Estimates, from a fitted model

For each compound: ML-estimated band gap [eV]; ML-estimated volume per atom V₀ [Å³]
Cs2Zn(SnSe3)2 is 2.03 32.9
Hg3(OBr)2 is 2.22 21.7
TaPtCl7 is 2.12 25.4
FeSb2S4Br is 1.17 23.5
CsTbSe2 is 2.93 32.3
Ho2Te3 is 0.95 32.6
Nd2Ir1.94Te0.06O7 is 0.11 12.48
SmZr6N9 is 1.72 12.48
TiO1.8I0.2 is 1.63 13.41
Sr0.0003Ca0.0297ScCuO2 is 3.94 12.89
AlAs0.9P0.1 is 2.15 22.4
Te10In6Se4SiHg is 1.07 32.4
Sn0.71Cu0.29O2 is 2.07 11.42
BiOBr0.77I0.23 is 2.05 21.8
In0.32Ga0.2As0.8P0.68 is 0.98 21.7
Bi2NiIrO6 is 0.71 12.46